## cubic CaS(100)/cubic C(111) stack
ML-r²SCAN+rVV10 with HSE06 band edges results
valence band offset of CaS with respect to C: -0.76 eV

## LaSc3O6 [Pc, monoclinic], point defect La_i
ML-r²SCAN with HSE06 band edges results
remark: further charges may be stable
transition level ε(0/+1) measured from the VBM: 4.66 eV

## KTbS2 [R-3m, rhombohedral]
ML-r²SCAN and r²SCAN+rVV10 results
ε(0): 11.1

## (100)-oriented Ca surface [Im-3m, cubic]
ML-r²SCAN results
surface formation energy: 0.48 J/m²